* Mg3Ti12InPd8 (P-4m2, tetragonal): ML-r2SCAN absorptive part of the interband relative permittivity at 2 eV 19
* Zr6Al2S (R3, rhombohedral): ML-r2SCAN+rVV10 absorptive part of the interband relative permittivity at 2 eV 20